Machine-learning estimates, not calculations

formula  system  theory  result
m-ZrO2  C on Zr's site next to Nb on Zr's site  surrogate HSE06  Fermi-level-dependent binding energy at mid-gap 0.5 eV
monoclinic HfO2  As on O's site next to Ti on Hf's site  estimated HSE06  pair binding energy for a Fermi level at the conduction band's bottom -0.13 eV